Estimates for ideal, clean interfaces

| formula | method | remark | interface separation energy [J m-2] |
|---|---|---|---|
| hexagonal Zr (0001)/orthorhombic LaFeO3 (110) interface | ML-r2SCAN+rVV10 | this method failed a lab check: work of separation | 3.16 |
| rhombohedral PdCoO2 (01-15)/cubic SrZrO3 (100) interface | ML-r2SCAN+rVV10 | this method failed a lab check: work of separation | 1.61 |